Estimated by a model fitted to DFT

Calculations on the first-neighbour pair formed by the Co_i defect and one H atom in an interstitial position in HfO2 in Pca21 with surrogate HSE06 yield a binding energy (positive if they attract) (Co_i(+1) + H_i(+1) → Co_i–H_i(+2)) of -0.04 eV.
Calculations on substitutional Cu on the Si site directly beside H at an interstitial site in 4H-SiC with ML-estimated HSE06 (remark: shallow levels aren't counted) yield a position of the -1/-2 level above the VBM of 2.27 eV.